BaSc₂F₈ (No. 5) / ML-r2SCAN+rVV10 / me*: 13.3 m_e
C₁₂H₂₄Mg₂CdN₆O₂₄ (No. 2) / ML-r2SCAN+U+rVV10 / me*: 13.1 m_e
Na₂MoI₂Br₄ (No. 166) / ML-r2SCAN+U+rVV10 / me*: 2.02 m_e
Mg5Si2N6 (P212121) / ML-DFT-r2SCAN / me*: 0.34 m_e
CdGa₄Hg₃As₄Se₃S (No. 156) / ML-HSE06 + SOC / me*: 0.060 m_e
Rb₂SnTe₄ (No. 11) / ML-r2SCAN+rVV10 / me*: 0.50 m_e
Cs2KLiZnF6 (I4/mmm) / ML-DFT-r2SCAN / me*: 0.54 m_e
TlIn₂BiH₂S₆ (No. 2) / ML-HSE06 with spin-orbit coupling where it matters, over all directions / me*: 0.59 m_e
NaScTi₂BeO₇ (No. 156) / ML-r2SCAN+rVV10 / me*: 1.86 m_e
Rb(OH₃)₂I (No. 15) / ML-r2SCAN+rVV10 / me*: 0.39 m_e
Rb₂Ag₂ThS₄ (No. 12) / ML-r2SCAN+rVV10 / me*: 0.70 m_e
CsLiRe₂O₈ (No. 63) / ML-DFT-r2SCAN / me*: 5.8 m_e
Pt₂SiP₂Se (No. 29) / ML-r2SCAN+rVV10 / me*: 0.37 m_e
Sr2CuBrO2 (P1) / ML-r2SCAN+rVV10 / me*: 0.86 m_e
KMgMnCl6 (C2/c) / ML-r2SCAN+U+rVV10 / me*: 9.3 m_e
HfAl₄O₆ (No. 62) / ML-r2SCAN+U, without spin-orbit coupling, over all directions / me*: 0.87 m_e
C₃H₁₀CaCl₂N₂O₄ (No. 2) / ML-r2SCAN+rVV10 / me*: 6.0 m_e
K₃In(IO₃)₆ (No. 2) / ML-DFT-r2SCAN / me*: 1.48 m_e
P₁₂H₂₀N₁₄Ni (No. 2) / ML-r2SCAN+rVV10 / me*: 7.8 m_e
NaBi15O8F32 (P-1) / ML-r2SCAN+rVV10 / me*: 8.2 m_e
Li6H5F (C2/m) / ML-DFT-r2SCAN / me*: 0.60 m_e
Li₃Fe₂PbBr₂Cl₁₀ (No. 14) / ML-r2SCAN+U / me*: 17.3 m_e
Rb₂GaReN₄ (No. 31) / ML-DFT-r2SCAN / me*: 1.57 m_e
LaSm₂Cd₃As₃O₃ (No. 166) / ML-DFT-r2SCAN / me*: 0.33 m_e
PbCaMnCl₆ (No. 163) / ML-r2SCAN+U+rVV10 / me*: 1.59 m_e
Co₂Fe₃Nb(AsO₄)₆ (No. 146) / ML-r2SCAN+U / me*: 26.4 m_e
Sr₅CaS₆ (No. 36) / ML-r2SCAN+rVV10 / me*: 0.46 m_e
CsNa₂PS₄ (No. 114) / ML-r2SCAN+rVV10 / me*: 0.73 m_e
Mn₃Cd₃TcHgO₁₂ (No. 2) / ML-DFT-r2SCAN / me*: 1.61 m_e
Ba₃TaP₃O (No. 4) / ML-r2SCAN+rVV10 / me*: 1.00 m_e
Li₄YSbO₆ (No. 5) / ML-DFT-r2SCAN / me*: 0.59 m_e
SrAgInSe₃ (No. 11) / ML-DFT-r2SCAN / me*: 0.212 m_e